# Machine-learning estimates for possibly hypothetical materials (not calculations)

[ML-r2SCAN] K5Li2Pu2BO9 [#53]: effective mass of a hole (m*h) = 19.2 m0
[ML-r2SCAN] MgSiAsP [I212121]: effective mass of a hole (m*h) = 0.49 m0
[ML-r²SCAN+rVV10] K2YPuTe4 [P2/m]: effective mass of a hole (m*h) = 0.81 m0
[ML-r2SCAN] Li2CaMgCl6 [#146]: effective mass of a hole (m*h) = 4.2 m0